Rough figures, taken from calculations and perturbed at random.

According to approximate r2SCAN+rVV10 with HSE06 band edges, the electron barrier from the lower sheet into the upper for GaS on ZrS3 equals 1.3 eV.
Turning to the β-Al0.75In0.5Ga0.75O3/β-Ga1.75In0.25O3 heterojunction on a (−201) β-Al0.75In0.5Ga0.75O3 substrate (remark: this method failed a lab check: barrier for holes), the approximate dielectric-dependent hybrid+SOC hole barrier from the first layer into the second amounts to -0.1 eV.
According to approximate r2SCAN+rVV10 with HSE06 band edges, the electron barrier for phase III KNO3(11-20) covered by fcc Cu(110) (remark: this method failed a lab check: a barrier's change between two metals on one substrate) equals about 0.3 eV.
For P in place of Ge or Si at the interface of Ge on Si(110) (1.59×10¹⁴ per cm²), approximate HSE gives the segregation energy (from the interior of Si) as 0.0 eV.
The approximate r2SCAN+rVV10 with HSE06 band edges value of the conduction offset (film less substrate) for columbite CaNb2O6(100) grown on orthorhombic Au2O3(010) is about 2.20 eV.
With approximate PBE0, the binding energy (positive if they attract) (F_O(-1) + Ge_Al(-3) → F_O–Ge_Al(-4)) for a fluorine–germanium defect pair (F_O–Ge_Al) in α-alumina (remark: some electrons of F_O–Ge_Al(-4) may be the host's own; some electrons of Ge_Al(-3) may be the host's own) is 2.78 eV.
The entry for diffusion of the Pd_Ag-Vac_Ag complex in fcc silver (Fm-3m) records the approximate r²SCAN activation energy of diffusion as 1.7 eV.
In this work, the transition level above valence band (+2/+1) for As on N's site next to C on N's site in wurtzite GaN (P63mc) at the approximate HSE level is 0.39 eV.
Density functional theory with approximate HSE puts the binding energy (positive if they attract) (between neutral defects) for a boron–silicon defect pair (B_Si–Si_Hf) in zircon-type hafnium silicate at about 1.3 eV.
Method: approximate r²SCAN; property: upper bound on the migration barrier (in all three dimensions); structure: O_i migration in β-silicon nitride (P6_3/m, neutral); value: 1.4 eV.
We consider F on O's site next to N on O's site in InGaZnO4 (P2/m, an ordered alloy), for which the approximate HSE binding energy (positive if they attract) (between neutral defects) is 1.80 eV.
Turning to a HfGe/AlGaN2(000-1) stack (remark: this method failed its lab check), the approximate r2SCAN with HSE06 band edges hole barrier amounts to 2.5 eV.
If approximate r²SCAN is used for diffusion of the Cr_W-Vac_W complex in bcc tungsten (Im-3m) (remark: The final single points moved r2SCAN's barrier by +0.25 eV, so it depends on the k-points, or on which electronic state a run finds), the resulting activation energy of diffusion is about 5.5 eV.
The predicted upper bound on the migration barrier (in all three dimensions) for Mn migration by the interstitial mechanism in HfZrO4 (Pc, ordered ferroelectric, charge +3, unpaired electrons: 4), using approximate r²SCAN, is 3.1 eV.
